Estimated by a model fitted to DFT

At the estimated r2SCAN+rVV10 level, Im-3m Ir3Ge7(110) on Pnma LaYO3(001) (remark: this method failed a lab check: work of separation) shows a work of separation (WoS) of 1.77 J/m2.
According to estimated r2SCAN+rVV10, orthorhombic AuSn$_4$ (010) grown on tetragonal Ca$_4$P$_2$O (001) (remark: this method failed a lab check: work of separation) has a work of separation (WoS) of 1.18 J/m2.